Rough figures, taken from calculations and perturbed at random.

For a system consisting of S substituting for As at the In0.5Al0.5As/In0.5Ga0.5As(001) heterointerface (at a coverage of 1.44 × 10¹⁴ atoms cm⁻²), the approximate HSE06 energy to transfer the dopant from the In0.5Ga0.5As interior to the interface is about 0.1 eV.
The table lists the approximate r²SCAN energy to transfer the dopant from the Si0.5Ge0.5 interior to the interface for the Si0.5Ge0.5/Si(001) heterojunction with B on an interfacial Ge or Si site (at a coverage of 0.84 × 10¹⁴ atoms cm⁻²) (remark: the alloy is an ordered stand-in) as 0.1 eV.
The approximate HSE06 data give the energy to transfer the dopant from the GaAs interior to the interface for tin substituted for aluminum or gallium at the interface between AlAs and the GaAs(001) substrate (at a coverage of 1.56 × 10¹⁴ atoms cm⁻²) as -0.05 eV.
For reference, the approximate r²SCAN energy to transfer the dopant from the GaAs interior to the interface for Si in place of Al or Ga at the interface of AlAs on GaAs(001) (0.78×10¹⁴ per cm²) is about 0.1 eV.
Result for an interstitial Cl atom at the GaP-on-Si(001) interface (at a coverage of 1.69 × 10¹⁴ atoms cm⁻²), approximate HSE06 level, impurity energy at the interface relative to the Si interior: about -0.1 eV.
